Surrogate-model predictions

ML-r2SCAN+rVV10 gives cubic MnO(100) with a hexagonal LaGa2(0001) overlayer (remark: this method failed a lab check: work of separation) an interface separation energy of 1.38 J/m^2. ML-r2SCAN+rVV10 gives tetragonal AgGaTe2(110) with a cubic TiN(100) overlayer (remark: this method failed a lab check: work of separation) an interface separation energy of 0.71 J/m^2. ML-r2SCAN+rVV10 gives Pm-3m YPd3(111) on C2/c LuNbO4(110) (remark: this method failed a lab check: work of separation) an interface separation energy of 1.43 J/m^2. ML-r2SCAN+rVV10 predicts that tetragonal HfSiS(001) with an orthorhombic Fe3Al2Si4(001) overlayer has an interface separation energy of 1.42 J/m^2. ML-r2SCAN+rVV10 gives Fm-3m DyH2(111) on I4/mcm Ni2B(110) an interface separation energy of 3.05 J/m^2. ML-r2SCAN+rVV10 predicts that hexagonal PbI2(0001) with a hexagonal SrPd5(0001) overlayer (remark: this method failed a lab check: work of separation) has an interface separation energy of 0.79 J/m^2. ML-r2SCAN+rVV10 predicts that the TiAl(101)/Mo2C(110) interface (remark: this method has passed no lab check, and failed one on pairs that react) has a work of interfacial separation per unit area of 3.87 J/m^2. ML-r2SCAN+rVV10 predicts that cubic LiI(100) with a cubic LiGa(110) overlayer (remark: this method failed a lab check: work of separation) has an interface separation energy of 0.36 J/m^2. ML-r2SCAN+rVV10 gives cubic ErMg(110) with a hexagonal Sr(0001) overlayer an interface separation energy of 1.27 J/m^2. ML-r2SCAN+rVV10 predicts that P4132 Nb3Al2C(100) on P-6m2 MoP(10-10) has an interface separation energy of 3.26 J/m^2. ML-r2SCAN+rVV10 gives cubic PrMg2(100) with a cubic Cs(100) overlayer an interface separation energy of 0.62 J/m^2. ML-r2SCAN+rVV10 gives cubic Al(110) with an orthorhombic TaB(010) overlayer an interface separation energy of 4.05 J/m^2. ML-r2SCAN+rVV10 predicts that orthorhombic GdGaO3(001) with a W(110) [Im-3m] overlayer (remark: this method failed a lab check: work of separation) has an interface separation energy of 2.69 J/m^2. ML-r2SCAN+rVV10 predicts that cubic SmRh(100) with a tetragonal Mo2N(001) overlayer has an interface separation energy of 3.79 J/m^2. ML-r2SCAN+rVV10 predicts that tetragonal Nb5Ge3(110) with a hexagonal Ti2GaN(0001) overlayer has an interface separation energy of 4.76 J/m^2. ML-r2SCAN+rVV10 gives hexagonal YSi2(11-20) with a hexagonal RhTe(10-10) overlayer an interface separation energy of 1.32 J/m^2. ML-r2SCAN+rVV10 predicts that Fm-3m Rh(100) on R-3m Ba3Nb2O8(01-12) (remark: this method failed a lab check: work of separation) has an interface separation energy of 0.99 J/m^2. ML-r2SCAN+rVV10 predicts that trigonal Tm2O2S(01-11) with a hexagonal MnAs(10-10) overlayer (remark: this method failed a lab check: work of separation) has an interface separation energy of 0.91 J/m^2. ML-r2SCAN+rVV10 gives tetragonal Bi2O2Se(101) with a hexagonal SrAgP(0001) overlayer an interface separation energy of 1 J/m^2. ML-r2SCAN+rVV10 predicts that tetragonal MgSiAs2(001) with an orthorhombic Sr2Ta2O7(010) overlayer has an interface separation energy of 0.62 J/m^2. ML-r2SCAN+rVV10 gives tetragonal HfO2(100) with a cubic SrMg(110) overlayer (remark: this method failed a lab check: work of separation) an interface separation energy of 1.21 J/m^2. ML-r2SCAN+rVV10 gives cubic LaP(100) with an orthorhombic MoO3(100) overlayer an interface separation energy of 0.88 J/m^2. ML-r2SCAN+rVV10 gives cubic GaAs(110) with an orthorhombic IrSi(101) overlayer (remark: this method failed a lab check: work of separation) an interface separation energy of 1.72 J/m^2. ML-r2SCAN+rVV10 gives cubic Ti3InN(100) with a tetragonal Hf2Si(101) overlayer an interface separation energy of 3.36 J/m^2.